A fitted model's guesses for known or invented materials:

TeS2O6 in R3 by ML-HSE06 → sub-gap reflectivity R 0.091
BaSrTi2N4 in P4mm by ML-r²SCAN → sub-gap reflectivity R 0.217
TeRbF6 in P-1 by ML-HSE06 → sub-gap reflectivity R 0.0352
MoZn2O5 in P2_12_12_1 by ML-HSE06 → sub-gap reflectivity R 0.098
ordered KRbSe0.875S0.125 in Cc by ML-HSE06 → sub-gap reflectivity R 0.079
TiVNaO5 in R3 by ML-HSE06 → sub-gap reflectivity R 0.120
NiSnB2O6 in R-3 by ML-r2SCAN+U and HSE06 → sub-gap reflectivity R 0.090
Rb2Se3 in Cmc2_1 by ML-HSE06 → sub-gap reflectivity R 0.135
In3GaO6 in Pna21 by ML-r2SCAN and HSE06 → sub-gap reflectivity R 0.114
AsGa2GeSe4 in I222 by ML-HSE06 → sub-gap reflectivity R 0.237
V3O4 in P4_2/mbc by ML-r²SCAN → sub-gap reflectivity R 0.249
Mo2CrBa3O12 in Fd-3m by ML-r²SCAN → sub-gap reflectivity R 0.128
Sc2K3Cl9 in R-3c by ML-HSE06 → sub-gap reflectivity R 0.0625
BaFr2O4 in I41/a by ML-HSE06 → sub-gap reflectivity R 0.083
Sr2TaN3 in Cmc21 by ML-r²SCAN → sub-gap reflectivity R 0.141
Ba6BiSbTeAs2Pb in Cmc2_1 by ML-r2SCAN and r2SCAN+rVV10 → sub-gap reflectivity R 0.256
AlHoSr2S5 in Cmc2_1 by ML-r²SCAN → sub-gap reflectivity R 0.143
Fe6MgO10 in Cm by ML-r²SCAN → sub-gap reflectivity R 0.179
Li4VNb3O12 in R3 by ML-HSE06 → sub-gap reflectivity R 0.136
LiRhB2F8 in P-3 by ML-HSE06 → sub-gap reflectivity R 0.0361
Cu2In2K12Sb4As3 in P-1 by ML-r²SCAN → sub-gap reflectivity R 0.195
KBPO4F in Cc by ML-HSE06 → sub-gap reflectivity R 0.0385
Mg2SiB4TeO12 in P-1 by ML-r²SCAN → sub-gap reflectivity R 0.078
GaHg2AgSe2S2 in Cm by ML-r2SCAN and r2SCAN+rVV10 → sub-gap reflectivity R 0.262
Fe2CuKCl8 in P-3 by ML-r2SCAN+U+rVV10 and HSE06 → sub-gap reflectivity R 0.111
CdTl2SiTe3S in P-1 by ML-r2SCAN and r2SCAN+rVV10 → sub-gap reflectivity R 0.247
Al5FeO8 in F-43m by ML-HSE06 → sub-gap reflectivity R 0.081
CuFe2TeO6 in P-1 by ML-HSE06 → sub-gap reflectivity R 0.150
Sr3CaNi16O20 in Immm by ML-r2SCAN+U and HSE06 → sub-gap reflectivity R 0.135
InMg2AgS4 in I-42m by ML-r²SCAN → sub-gap reflectivity R 0.140
NaRbSiF6 in Pnma by ML-HSE06 → sub-gap reflectivity R 0.0240
CoRb3O4 in Imm2 by ML-HSE06 → sub-gap reflectivity R 0.071